Machine-learning estimates, not calculations

{"formula": "niobium(110) (Im-3m) on aluminum(100) (Fm-3m)", "xc": "estimated r2SCAN+rVV10", "work of separation [J/m2]": 4.1}
{"formula": "chromium(110)/V-ended vanadium diboride (0001) stack", "xc": "estimated r2SCAN+rVV10", "remark": "this method has passed no lab check, and failed one on pairs that react", "work of separation [J/m2]": 5.06}
{"formula": "P4/mmm SrNb4O6(001) on P4/nmm LaOBr(001)", "xc": "estimated r2SCAN+rVV10", "remark": "this method failed a lab check: work of separation", "work of separation [J/m2]": 0.84}
{"formula": "YGe(001) (Cmcm) on CaGeN2(001) (I-42d)", "xc": "estimated r2SCAN+rVV10", "remark": "this method failed a lab check: work of separation", "work of separation [J/m2]": 2.08}
{"formula": "MnGa(001) (P4/mmm) on RbNdSe2(10-11) (R-3m)", "xc": "estimated r2SCAN+rVV10", "remark": "this method failed a lab check: work of separation", "work of separation [J/m2]": 1.02}
{"formula": "Nb3B2(100) (P4/mbm) on 4H silicon carbide (10-10)", "xc": "estimated r2SCAN+rVV10", "remark": "this method failed a lab check: work of separation", "work of separation [J/m2]": 3.59}
{"formula": "ruthenium(10-11) (P6_3/mmc) on gallium(111) (Cmce)", "xc": "estimated r2SCAN+rVV10", "work of separation [J/m2]": 3.91}
{"formula": "titanium nitride (001)/B-ended vanadium diboride (0001) stack", "xc": "estimated r2SCAN+rVV10", "remark": "this method has passed no lab check, and failed one on pairs that react", "work of separation [J/m2]": 2.61}
{"formula": "molybdenum ditelluride (001) (P2_1/m) on zinc orthostannate (101) (Imma) [spinel (111)]", "xc": "estimated r2SCAN+rVV10", "remark": "this method failed a lab check: work of separation", "work of separation [J/m2]": 0.76}
{"formula": "Pt2Ge3(201) (Pnma) on thallium iodide (111) (Cmcm)", "xc": "estimated r2SCAN+rVV10", "remark": "this method failed a lab check: work of separation", "work of separation [J/m2]": 0.61}
{"formula": "tungsten(100) (Pm-3n) on ScPt3(100) (Pm-3m)", "xc": "estimated r2SCAN+rVV10", "work of separation [J/m2]": 5.22}
{"formula": "Pm-3m PrB6(111) on Cmcm ScGe(001)", "xc": "estimated r2SCAN+rVV10", "work of separation [J/m2]": 1.68}
{"formula": "NiSi3P4(102) (I-42m) on alumina(01-12) (R-3c)", "xc": "estimated r2SCAN+rVV10", "work of separation [J/m2]": 0.73}
{"formula": "YbPd(110) (Pm-3m) on nickel carbide (01-12) (R-3c)", "xc": "estimated r2SCAN+rVV10", "work of separation [J/m2]": 3.11}
{"formula": "Zr3O(11-23) (R-3c) on indium(101) (I4/mmm)", "xc": "estimated r2SCAN+rVV10", "work of separation [J/m2]": 2.65}
{"formula": "platinum manganese (110) (P4/mmm) on BBO(11-20) (R3c)", "xc": "estimated r2SCAN+rVV10", "remark": "this method failed a lab check: work of separation", "work of separation [J/m2]": 0.86}